Estimated by a model fitted to DFT

We ran ML-predicted r2SCAN+rVV10 on the interface between La (111) and LiTaO3 (11−20) (remark: this method failed a lab check: a work of adhesion's change between two substrates) and found that its work of separation is 1.8 J m⁻².
When Pm-3m TbZn(100) on Fd-3m YPt2(111) is calculated with ML-predicted r2SCAN+rVV10, the work of separation is 3.63 J m⁻².